Estimates for ideal, clean interfaces

Formula	Functional	Remark	Work of separation [J/m²]
cubic LaNi₂(100)/orthorhombic Sr₃GeO(010)	surrogate r2SCAN+rVV10	this method failed a lab check: work of separation	1.8
cubic Nb₃Al₂C(100)/tetragonal ZnP₂(001)	surrogate r2SCAN+rVV10	this method failed a lab check: work of separation	2.14